{"compound": "HLaZrSe4", "space_group": "R-3m, No. 166", "system": "T = 300 K", "method": "ML-r2SCAN+rVV10", "lattice thermal conductivity without isotope scattering [W/mK]": 2.1}
{"compound": "AgAlCdGeTe4", "space_group": "I-4, No. 82", "method": "ML-r2SCAN+rVV10", "directionally averaged lattice thermal conductivity κl at 300 K for a monoisotopic composition (Peierls–Boltzmann equation, r2SCAN) [W/mK]": 1.1}
{"compound": "Ba3SrVO6", "space_group": "R-3c", "system": "at 300 K", "method": "ML-r²SCAN", "lattice thermal conductivity without isotope scattering [W/mK]": 3.2}
{"compound": "Cs2AgTaS4", "space_group": "Fddd, No. 70", "system": "T = 300 K", "method": "ML-r2SCAN+rVV10", "lattice thermal conductivity without isotope scattering [W/mK]": 0.5}
{"compound": "KInSb4", "space_group": "P-1", "system": "at 300 K", "method": "ML-r2SCAN+rVV10", "lattice thermal conductivity without isotope scattering [W/mK]": 1.1}
{"compound": "potassium silicofluoride", "space_group": "P6_3mc, No. 186", "system": "T = 300 K", "method": "ML-r²SCAN", "lattice thermal conductivity without isotope scattering [W/mK]": 1.3}
{"compound": "ZnInPSe", "space_group": "R3m", "method": "ML-r2SCAN+rVV10", "directionally averaged lattice thermal conductivity κl at 300 K for a monoisotopic composition (Peierls–Boltzmann equation, r2SCAN) [W/mK]": 15}
{"compound": "ordered BeTe0.75Se0.25", "space_group": "P-4m2, No. 115", "system": "T = 300 K", "method": "ML-r²SCAN", "lattice thermal conductivity without isotope scattering [W/mK]": 59}
{"compound": "Cs11EuMg6F26", "space_group": "P1", "system": "at 300 K", "method": "ML-r²SCAN", "lattice thermal conductivity without isotope scattering [W/mK]": 0.8}
{"compound": "CsCr(SO4)2", "space_group": "C2/m", "system": "at 300 K", "method": "ML-r²SCAN", "lattice thermal conductivity without isotope scattering [W/mK]": 1.7}
{"compound": "LaScSe3", "space_group": "Pnma, No. 62", "system": "T = 300 K", "method": "ML-r2SCAN+rVV10", "lattice thermal conductivity without isotope scattering [W/mK]": 2.0}
{"compound": "Ba3Sb3As3N8O6", "space_group": "P-3, No. 147", "system": "T = 300 K", "method": "ML-r²SCAN", "lattice thermal conductivity without isotope scattering [W/mK]": 2.4}
{"compound": "SrZr2O5", "space_group": "P3m1", "method": "ML-r²SCAN", "directionally averaged lattice thermal conductivity κl at 300 K for a monoisotopic composition (Peierls–Boltzmann equation, r2SCAN) [W/mK]": 2.6}
{"compound": "Ba5Au2O8", "space_group": "I4/mmm, No. 139", "system": "T = 300 K", "method": "ML-r²SCAN", "lattice thermal conductivity without isotope scattering [W/mK]": 2.5}
{"compound": "ordered PdBr0.5Cl1.5", "space_group": "C2/m, No. 12", "system": "T = 300 K", "method": "ML-r2SCAN+rVV10", "lattice thermal conductivity without isotope scattering [W/mK]": 2.6}
{"compound": "Au2AgSnP7", "space_group": "P21", "method": "ML-r²SCAN", "directionally averaged lattice thermal conductivity κl at 300 K for a monoisotopic composition (Peierls–Boltzmann equation, r2SCAN) [W/mK]": 1.2}
{"compound": "Mg3BaTe4", "space_group": "I-42m", "system": "temperature: 300", "method": "ML-r2SCAN+rVV10", "directionally averaged lattice thermal conductivity κl at 300 K for a monoisotopic composition (Peierls–Boltzmann equation, r2SCAN) [W/mK]": 1.3}
{"compound": "TlMoO4F", "space_group": "P21/c", "system": "at 300 K", "method": "ML-r²SCAN", "lattice thermal conductivity without isotope scattering [W/mK]": 1.1}
{"compound": "Y2MoO6", "space_group": "Ccce, No. 68", "method": "ML-r²SCAN", "directionally averaged lattice thermal conductivity κl at 300 K for a monoisotopic composition (Peierls–Boltzmann equation, r2SCAN) [W/mK]": 4}
{"compound": "MnZn2Ga2P4", "space_group": "P222_1, No. 17", "system": "temperature: 300", "method": "ML-r2SCAN+rVV10", "directionally averaged lattice thermal conductivity κl at 300 K for a monoisotopic composition (Peierls–Boltzmann equation, r2SCAN) [W/mK]": 8}
{"compound": "Ba4La4BiSbTe14", "space_group": "R-3m, No. 166", "system": "T = 300 K", "method": "ML-r2SCAN+rVV10", "lattice thermal conductivity without isotope scattering [W/mK]": 0.8}
{"compound": "K2CdGe2O6", "space_group": "C222_1, No. 20", "system": "T = 300 K", "method": "ML-r²SCAN", "lattice thermal conductivity without isotope scattering [W/mK]": 0.9}
{"compound": "neodymium tungstate", "space_group": "C2/c, No. 15", "system": "T = 300 K", "method": "ML-r²SCAN", "lattice thermal conductivity without isotope scattering [W/mK]": 1.8}
{"compound": "FeGe2O2(AsO4)2", "space_group": "Pnma", "system": "at 300 K", "method": "ML-r2SCAN+U", "lattice thermal conductivity without isotope scattering [W/mK]": 2.8}
{"compound": "BaHf2Zr2P6O24", "space_group": "R-3, No. 148", "system": "T = 300 K", "method": "ML-r²SCAN", "lattice thermal conductivity without isotope scattering [W/mK]": 1.0}
{"compound": "Ac3BiO7", "space_group": "Cmcm, No. 63", "system": "T = 300 K", "method": "ML-r²SCAN", "lattice thermal conductivity without isotope scattering [W/mK]": 2.6}
{"compound": "SrLaICl4", "space_group": "Pa-3", "system": "at 300 K", "method": "ML-r2SCAN+rVV10", "lattice thermal conductivity without isotope scattering [W/mK]": 0.7}
{"compound": "LiCd2BO4", "space_group": "C2, No. 5", "system": "T = 300 K", "method": "ML-r²SCAN", "lattice thermal conductivity without isotope scattering [W/mK]": 4}
{"compound": "Rb2ZrO3", "space_group": "Pnma", "system": "at 300 K", "method": "ML-r²SCAN", "lattice thermal conductivity without isotope scattering [W/mK]": 1.4}
{"compound": "La3AlVS7", "space_group": "P63", "system": "at 300 K", "method": "ML-r²SCAN", "lattice thermal conductivity without isotope scattering [W/mK]": 2.2}
{"compound": "K2Cu3Ag3S4", "space_group": "Imm2, No. 44", "method": "ML-r2SCAN+rVV10", "directionally averaged lattice thermal conductivity κl at 300 K for a monoisotopic composition (Peierls–Boltzmann equation, r2SCAN) [W/mK]": 0.5}
{"compound": "tetraphosphorus triselenide", "space_group": "P2_1/m, No. 11", "system": "T = 300 K", "method": "ML-r²SCAN", "lattice thermal conductivity without isotope scattering [W/mK]": 1.3}